Surrogate-model predictions

Q: What does estimated r²SCAN+rVV10 give for the tetragonal Ti<sub>5</sub>Se<sub>4</sub>(110)/cubic HfN(100) interface?
A: The work of separation is 1.2 J/m².

Task: estimate the estimated r²SCAN+rVV10 result for the orthorhombic Pd<sub>3</sub>Te<sub>2</sub>(010)/hexagonal Nb<sub>2</sub>AlC(0001) interface.
Answer: work of separation 3.62 J/m²

Q: What does estimated r²SCAN+rVV10 give for the face-centered cubic Pt(110)/hexagonal LaSeF(10-10) interface (remark: this method failed a lab check: work of separation)?
A: The work of separation is 0.96 J/m².

Task: estimate the estimated r²SCAN+rVV10 result for Pm-3m YZn(100) on R-3c InF3(11-20) (remark: this method failed a lab check: work of separation).
Answer: work of separation 3.66 J/m²